# Learned estimates of DFT results for known or invented materials

ML-DFT-r2SCAN run on orthorhombic Sr4Al12Si5B3 (space group Pmmm) finished: interband ε2 (0.75 eV) = 26.2
ML-DFT-r2SCAN run on trigonal CaNb15CrNO38 (space group P-31m) finished: interband ε2 (0.75 eV) = 1.00
ML-DFT-r2SCAN run on tetragonal BaAuIn2Si (space group I4mm) finished: interband ε2 (0.75 eV) = 24.3
ML-DFT-r2SCAN run on monoclinic ScAuGa (space group C2/m) finished: interband ε2 (0.75 eV) = 31.8
ML-DFT-r2SCAN run on orthorhombic Y7Ga3N2 (space group Cmmm) finished: interband ε2 (0.75 eV) = 16.1
ML-DFT-r2SCAN run on tetragonal Mn3NiPt4 (space group I4/mmm) finished: interband ε2 (0.75 eV) = 37.5
ML-DFT-r2SCAN run on rhombohedral Zr4WB5 (space group R-3m) finished: interband ε2 (0.75 eV) = 37.9
ML-DFT-r2SCAN run on Ca2Au2Sn (space group C2/c) finished: interband ε2 (0.75 eV) = 52
ML-DFT-r2SCAN run on NbRu (space group P4/mmm) finished: interband ε2 (0.75 eV) = 34.4
ML-DFT-r2SCAN run on triclinic ordered Zr0.5Ti0.5Rh3 (space group P1) finished: interband ε2 (0.75 eV) = 67
ML-DFT-r2SCAN run on Rh2NiIr (space group P4/mmm) finished: interband ε2 (0.75 eV) = 127
ML-DFT-r2SCAN run on tetragonal Ge3IrPt4 (space group I4/mmm) finished: interband ε2 (0.75 eV) = 30.5
ML-DFT-r2SCAN run on Sr2AuZn3Ga4 (space group Pm) finished: interband ε2 (0.75 eV) = 38.7
ML-DFT-r2SCAN run on tetragonal ZrPd4Ge2 (space group P4_2/mnm) finished: interband ε2 (0.75 eV) = 55
ML-DFT-r2SCAN run on tetragonal Sr4FeRh5 (space group P4/mmm) finished: interband ε2 (0.75 eV) = 37.8
ML-DFT-r2SCAN run on orthorhombic MgPd3Ag2 (space group Cmmm) finished: interband ε2 (0.75 eV) = 20.4
ML-DFT-r2SCAN run on trigonal Pd2Co (space group P-3m1) finished: interband ε2 (0.75 eV) = 63
ML-DFT-r2SCAN run on orthorhombic Sr3AsP2Pd2 (space group Cmcm) finished: interband ε2 (0.75 eV) = 7.6
ML-DFT-r2SCAN run on tetragonal Rh5MgGa4 (space group P4/mmm) finished: interband ε2 (0.75 eV) = 24.2
ML-DFT-r2SCAN run on rhombohedral Pt2CuSn4 (space group R-3m) finished: interband ε2 (0.75 eV) = 48.3
ML-DFT-r2SCAN run on hexagonal UNi2Al3 (space group P6/mmm) finished: interband ε2 (0.75 eV) = 43.7
ML-DFT-r2SCAN run on tetragonal Sc4MgCo3 (space group P4/mmm) finished: interband ε2 (0.75 eV) = 25.3
ML-DFT-r2SCAN run on monoclinic Sn4C (space group P2_1/m) finished: interband ε2 (0.75 eV) = 16.6
ML-DFT-r2SCAN run on monoclinic Zr2AgSb (space group P2_1/m) finished: interband ε2 (0.75 eV) = 28.5